Surrogate-model predictions

According to surrogate HSE06, K on C's site next to W on C's site in cubic diamond (C) (remark: shallow levels aren't counted) has a E(+2/+1) − E_VBM of 0.16 eV. According to ML-estimated HSE06, the C_Si-Zn_C pair in 4H-SiC [P63mc] (remark: shallow levels aren't counted) has a E(+2/+1) − E_VBM of 0.14 eV. According to estimated HSE06, the Ta_Ga-Ni_i pair in wurtzite GaN [P63mc] (remark: shallow levels aren't counted) has an energy of the +2/+1 transition above the valence band top of 2.33 eV. According to estimated HSE06, the 1NN complex of one C atom in place of a host N atom with the Fe-on-Si substitution in β-Si3N4 (remark: shallow levels aren't counted) has a ε(-1/-2) − E_V of 3.5 eV.